crystalline MoTiC2–a-Al2O3 interface by ML-r²SCAN (remark: a learned potential made the glass; this method failed a lab check) -> WF_eff 4.17 eV
AuAl on amorphous Al2O3 with 2 O/nm² between them by ML-r²SCAN (remark: a learned potential made the glass; this method failed a lab check) -> WF_eff 4.18 eV
BaIr on amorphous ZrO2 with 7 O/nm² between them by ML-r²SCAN (remark: a learned potential made the glass; this method failed a lab check) -> WF_eff 3.66 eV
crystalline IrTi–a-Al2O3 interface by ML-r²SCAN (remark: a learned potential made the glass; this method failed a lab check) -> WF_eff 4.29 eV
Co3Lu on amorphous Al2O3 by ML-r²SCAN (remark: a learned potential made the glass; this method failed a lab check) -> WF_eff 3.63 eV
Co3Tl–a-ZrO2 interface by ML-r²SCAN (remark: a learned potential made the glass; this method failed a lab check) -> WF_eff 4.17 eV
Sr3Pd–a-ZrO2 interface by ML-r²SCAN (remark: a learned potential made the glass; this method failed a lab check) -> WF_eff 3.53 eV
Mg3Ba on amorphous Al2O3 by ML-r²SCAN (remark: a learned potential made the glass; this method failed a lab check) -> WF_eff 3.27 eV
crystalline Mo3VN4–a-HfO2 interface by ML-r²SCAN (remark: a learned potential made the glass; this method failed a lab check) -> WF_eff 4.00 eV
crystalline RuTa on amorphous HfO2 with 4.5 O/nm² between them by ML-r²SCAN (remark: a learned potential made the glass; this method failed a lab check) -> WF_eff 4.36 eV
Mn3Sr–a-Al2O3 interface, interfacial oxygen 2 nm⁻² by ML-r²SCAN (remark: a learned potential made the glass; this method failed a lab check) -> WF_eff 3.28 eV
Rh3Tc–a-Al2O3 interface by ML-r²SCAN (remark: a learned potential made the glass; this method failed a lab check) -> WF_eff 4.69 eV
crystalline Ta3TiN4 on amorphous Al2O3 with 7 O/nm² between them by ML-r²SCAN (remark: a learned potential made the glass; this method failed a lab check) -> WF_eff 5.65 eV
Zn3Mn on amorphous ZrO2 with 4.5 O/nm² between them by ML-r²SCAN (remark: a learned potential made the glass; this method failed a lab check) -> WF_eff 4.38 eV
LaTc–a-HfO2 interface by ML-r²SCAN (remark: a learned potential made the glass; this method failed a lab check) -> WF_eff 3.30 eV
La3Ti–a-HfO2 interface by ML-r²SCAN (remark: a learned potential made the glass; this method failed a lab check) -> WF_eff 3.30 eV
PtPd–a-SiO2 interface by ML-r²SCAN (remark: a learned potential made the glass; this method failed a lab check) -> WF_eff 4.87 eV
crystalline Ru3Tc–a-HfSiO4 interface by ML-r²SCAN (remark: a learned potential made the glass; this method failed a lab check) -> WF_eff 4.68 eV
largely disordered Al3Pb–a-Al2O3 interface, interfacial oxygen 7 nm⁻² by ML-r²SCAN (remark: a learned potential made the glass; this method failed a lab check) -> WF_eff 3.66 eV
AuSi3 on amorphous HfO2 by ML-r²SCAN (remark: a learned potential made the glass; this method failed a lab check) -> WF_eff 3.76 eV
PdW–a-HfSiO4 interface by ML-r²SCAN (remark: a learned potential made the glass; this method failed a lab check) -> WF_eff 4.56 eV
AgAu–a-Al2O3 interface by ML-r²SCAN (remark: a learned potential made the glass; this method failed a lab check) -> WF_eff 4.45 eV
crystalline Zr3WN4–a-ZrO2 interface, interfacial oxygen 7 nm⁻² by ML-r²SCAN (remark: a learned potential made the glass; this method failed a lab check) -> WF_eff 4.28 eV
Ca3Mg–a-HfO2 interface by ML-r²SCAN (remark: a learned potential made the glass; this method failed a lab check) -> WF_eff 3.23 eV
crystalline TiAlN2–a-ZrO2 interface, interfacial oxygen 4.5 nm⁻² by ML-r²SCAN (remark: a learned potential made the glass; this method failed a lab check) -> WF_eff 4.65 eV
Al3Mg–a-HfO2 interface by ML-r²SCAN (remark: a learned potential made the glass; this method failed a lab check) -> WF_eff 3.36 eV
crystalline Re3Cr–a-Al2O3 interface by ML-r²SCAN (remark: a learned potential made the glass; this method failed a lab check) -> WF_eff 4.60 eV
crystalline WYN2 on amorphous ZrO2 with 7 O/nm² between them by ML-r²SCAN (remark: a learned potential made the glass; this method failed a lab check) -> WF_eff 3.82 eV
CaMo–a-HfSiO4 interface by ML-r²SCAN (remark: a learned potential made the glass; this method failed a lab check) -> WF_eff 3.69 eV
AlLa on amorphous HfSiO4 with 2 O/nm² between them by ML-r²SCAN (remark: a learned potential made the glass; this method failed a lab check) -> WF_eff 3.68 eV
AuW–a-HfSiO4 interface by ML-r²SCAN (remark: a learned potential made the glass; this method failed a lab check) -> WF_eff 4.62 eV
AuW on amorphous Al2O3 by ML-r²SCAN (remark: a learned potential made the glass; this method failed a lab check) -> WF_eff 4.56 eV